Mg2ZnN2 (space group C2/m) by ML-r2SCAN => shear modulus 46 GPa
Mg4Ru2PdAu (space group R-3m) by ML-r2SCAN => shear modulus 58 GPa